Neural-network predictions for real and hypothetical materials (not calculations)

Fe2P-type Pd2Si(0001) covered by Pt(001) by ML-r2SCAN+rVV10 (remark: this method failed a lab check) → work of separation 3.8 J/m²
amorphous B23C27H18Si32 (mass density 1.835 g cm⁻³) by ML-r2SCAN+rVV10 (remark: a learned potential made the glass) → formation energy 0.3 eV/atom
SrGaTaO5 (C2/c), neutral Sr vacancy, Sr-rich by ML-r2SCAN meta-GGA → formation energy 10.7 eV
CdxMg1−xTe (x = 0.125)/CdxMg1−xTe (x = 0.625) heterojunction, (110) orientation, at the in-plane lattice constant of CdTe by ML-HSE06 with spin–orbit coupling (remark: this method failed a lab check) → hole barrier from the first layer into the second -0.3 eV